Estimates for ideal, clean interfaces

{"compound": "Fm-3m TbAs(100) on a P4/mmm TiAl(101) substrate", "method": "ML-estimated r²SCAN+rVV10", "W_sep [J m-2]": 1.9}
{"compound": "Pmmn Cu3Sn(001) on a Fm-3m Li2O(111) substrate", "method": "ML-estimated r²SCAN+rVV10", "remark": "this method failed a lab check: work of separation", "W_sep [J m-2]": 0.6}
{"compound": "P63/mmc AlTi4N3(0001) on a C2/c ZrMo2O8(20-1) substrate", "method": "ML-estimated r²SCAN+rVV10", "remark": "this method failed a lab check: work of separation", "W_sep [J m-2]": 4.4}
{"compound": "I-42d CuGaSe2(101) on Cmcm Sr2Ta2O7(010)", "method": "ML-estimated r²SCAN+rVV10", "W_sep [J m-2]": 0.4}
{"compound": "P63/mmc K3Bi(0001) on a Pnnm InS(010) substrate", "method": "ML-estimated r²SCAN+rVV10", "W_sep [J m-2]": 0.7}
{"compound": "Cmcm ZrSi2(001) on a F-43m ZnTe(110) substrate", "method": "ML-estimated r²SCAN+rVV10", "remark": "this method failed a lab check: work of separation", "W_sep [J m-2]": 0.7}
{"compound": "I-42m Cu2CdSnTe4(001) on a Pnma ThSe2(100) substrate", "method": "ML-estimated r²SCAN+rVV10", "W_sep [J m-2]": 0.3}
{"compound": "Fe(110) on a CoO-terminated PtCoO2(01−11) substrate", "method": "ML-estimated r²SCAN+rVV10", "remark": "this method has passed no lab check, and failed one on pairs that react", "W_sep [J m-2]": 3.2}
{"compound": "P63/mmc MnSb(10-11) on a R-3m Ti8C5(01-12) substrate", "method": "ML-estimated r²SCAN+rVV10", "W_sep [J m-2]": 2.7}
{"compound": "Fm-3m AcH2(110) on an I-42d MgSiAs2(100) substrate", "method": "ML-estimated r²SCAN+rVV10", "remark": "this method failed a lab check: work of separation", "W_sep [J m-2]": 1.8}
{"compound": "F-43m AlAs(110) on P213 OsSi(100)", "method": "ML-estimated r²SCAN+rVV10", "W_sep [J m-2]": 2.2}
{"compound": "Zn(0001) on a TiO2-terminated BaTiO3(001) substrate", "method": "ML-estimated r²SCAN+rVV10", "remark": "this method failed a lab check: a work of adhesion's change between two substrates", "W_sep [J m-2]": 0.8}
{"compound": "P63/mmc Ti2GaN(0001) on Fm-3m La(111)", "method": "ML-estimated r²SCAN+rVV10", "W_sep [J m-2]": 2.9}
{"compound": "I4/mmm VNi3(001) on I-42d SiO2(001)", "method": "ML-estimated r²SCAN+rVV10", "remark": "this method failed a lab check: work of separation", "W_sep [J m-2]": 3.3}
{"compound": "R-3m Pt3Te4(0001) on a Pm-3m ScAl3(100) substrate", "method": "ML-estimated r²SCAN+rVV10", "W_sep [J m-2]": 1.2}
{"compound": "Pnnm PtGe2(110) on a F-43m BeSe(110) substrate", "method": "ML-estimated r²SCAN+rVV10", "remark": "this method failed a lab check: work of separation", "W_sep [J m-2]": 0.4}
{"compound": "P-3m1 PtS2(0001) on a Pnma SnSe(100) substrate", "method": "ML-estimated r²SCAN+rVV10", "W_sep [J m-2]": 0.4}
{"compound": "TiN(001) on a V2O5(001) substrate", "method": "ML-estimated r²SCAN+rVV10", "remark": "this method failed a lab check: a work of adhesion's change between two substrates", "W_sep [J m-2]": 1.3}
{"compound": "Im-3m V(110) on a P63/mmc WS2(0001) substrate", "method": "ML-estimated r²SCAN+rVV10", "remark": "this method failed a lab check: work of separation", "W_sep [J m-2]": 1.7}
{"compound": "R-3c Ti2O3(0001) on an I4/mmm Pa(110) substrate", "method": "ML-estimated r²SCAN+rVV10", "W_sep [J m-2]": 3.4}
{"compound": "Fm-3m Cu(100) on a Pm-3m YAg(111) substrate", "method": "ML-estimated r²SCAN+rVV10", "W_sep [J m-2]": 2.7}
{"compound": "R-3 BiI3(0001) on a F-43m ZnS(100) substrate", "method": "ML-estimated r²SCAN+rVV10", "W_sep [J m-2]": 0.3}
{"compound": "Fm-3m Pd(100) on a Pa-3 FeS2(100) substrate", "method": "ML-estimated r²SCAN+rVV10", "remark": "this method failed a lab check: work of separation", "W_sep [J m-2]": 2.6}
{"compound": "Fm-3m HfN(100) on a P63/mmc PdTe(10-11) substrate", "method": "ML-estimated r²SCAN+rVV10", "W_sep [J m-2]": 1.9}
{"compound": "I4/mcm CuAl2(110) on a P-6m2 LiPd(10-11) substrate", "method": "ML-estimated r²SCAN+rVV10", "W_sep [J m-2]": 2.7}
{"compound": "Ir(001) on NbO(110) (niobium monoxide structure)", "method": "ML-estimated r²SCAN+rVV10", "remark": "this method has passed no lab check, and failed one on pairs that react", "W_sep [J m-2]": 4.2}
{"compound": "I41/amd Sn(101) on an I4/mmm Bi2O2Se(112) substrate", "method": "ML-estimated r²SCAN+rVV10", "remark": "this method failed a lab check: work of separation", "W_sep [J m-2]": 0.7}
{"compound": "P63/m Nb3Se4(10-10) on a P-3m1 Co2AlSi2(0001) substrate", "method": "ML-estimated r²SCAN+rVV10", "W_sep [J m-2]": 1.6}
{"compound": "Pnma PdGe(101) on an I4/mmm RbAgO(110) substrate", "method": "ML-estimated r²SCAN+rVV10", "remark": "this method failed a lab check: work of separation", "W_sep [J m-2]": 0.6}
{"compound": "P-3m1 Rb2PtC2(10-10) on an I-42d CuBS2(101) substrate", "method": "ML-estimated r²SCAN+rVV10", "W_sep [J m-2]": 0.6}
{"compound": "Im-3m Fe(111) on a R-3m KHoS2(0001) substrate", "method": "ML-estimated r²SCAN+rVV10", "remark": "this method failed a lab check: work of separation", "W_sep [J m-2]": 0.5}
{"compound": "Fm-3m ZrO2(111) on a P63/mmc K3Bi(0001) substrate", "method": "ML-estimated r²SCAN+rVV10", "W_sep [J m-2]": 0.5}